Surrogate-model predictions

With surrogate r2SCAN+rVV10, we obtain for Ag(001) on Sr-ended SrVO3(001) (cubic perovskite structure) (remark: this method has passed no lab check, and failed one on pairs that react) a work of separation (WoS) of 0.86 J/m^2.
With surrogate r2SCAN+rVV10, we obtain for the Al-terminated Nb₂AlC(0001) (211 MAX structure)/scandium(0001) interface (remark: this method has passed no lab check, and failed one on pairs that react) a work of separation (WoS) of 3.32 J/m^2.
Calculations on RbHoO₂(0001) (R3̄m) deposited on calcium sulfate (010) (Cmcm) with surrogate r2SCAN+rVV10 yield a work of interfacial separation of 0.21 J/m^2.
Calculations on molybdenum dioxide (100) (P4₂/mnm) deposited on titanium dioxide (110) (P4₂/mnm) with surrogate r2SCAN+rVV10 (remark: this method failed a lab check: work of separation) yield a work of interfacial separation of 1.19 J/m^2.
With surrogate r2SCAN+rVV10, we obtain for Ta₂Se(001) (P4/nmm) deposited on Ba₂OTe(001) (P4/nmm) (remark: this method failed a lab check: work of separation) a work of interfacial separation of 0.39 J/m^2.
Calculations on molybdenum dioxide (001) (P4₂/mnm) deposited on calcium pyrovanadate (100) (P1̄) with surrogate r2SCAN+rVV10 (remark: this method failed a lab check: work of separation) yield a work of interfacial separation of 1.59 J/m^2.
With surrogate r2SCAN+rVV10, we obtain for Pt₅Se₄(001) (P2₁/c) deposited on Nb₃Te₄(101̄0) (P6₃/m) a work of interfacial separation of 1.26 J/m^2.
Calculations on niobium nitride (100) (Fm3̄m) deposited on nickel(100) (Fm3̄m) with surrogate r2SCAN+rVV10 yield a work of interfacial separation of 2.88 J/m^2.
With surrogate r2SCAN+rVV10, we obtain for P3121 IrGe4(10-11) on F-43m AlSb(100) (remark: this method failed a lab check: work of separation) a work of interfacial separation of 1.31 J/m^2.
With surrogate r2SCAN+rVV10, we obtain for Co₂MnAl(100) (Fm3̄m) deposited on AuSn₄(010) (Ccce) a work of interfacial separation of 2.6 J/m^2.
With surrogate r2SCAN+rVV10, we obtain for Pm-3m LaZn(110) on Pmc21 AlGaN2(010) [wurtzite (10-10)] (remark: this method failed a lab check: work of separation) a work of interfacial separation of 2.78 J/m^2.
With surrogate r2SCAN+rVV10, we obtain for silver subfluoride (011̄1) (P3̄m1) deposited on dihafnium sulfide (0001) (P6₃/mmc) a work of interfacial separation of 3.9 J/m^2.
With surrogate r2SCAN+rVV10, we obtain for tantalum(110) (Im3̄m) deposited on YPt₂(110) (Fd3̄m) a work of interfacial separation of 4.18 J/m^2.
Calculations on Pm-3m Ni3Si(111) on I41/a SrAu2O4(110) with surrogate r2SCAN+rVV10 (remark: this method failed a lab check: work of separation) yield a work of interfacial separation of 3.29 J/m^2.
Calculations on Ni₃Ge(110) (Pm3̄m) deposited on gallium fluoride (101̄4) (R3̄c) with surrogate r2SCAN+rVV10 (remark: this method failed a lab check: work of separation) yield a work of interfacial separation of 1.2 J/m^2.
With surrogate r2SCAN+rVV10, we obtain for the titanium carbide (001) (rock salt structure)/osmium(0001) interface (remark: this method has passed no lab check, and failed one on pairs that react) a work of separation (WoS) of 3.7 J/m^2.